{"compound": "film of orthorhombic PdGe(011) on rhombohedral GaF3(10-14)", "method": "ML-r2SCAN+rVV10", "remark": "this method failed a lab check", "work of separation [J/m²]": 0.78}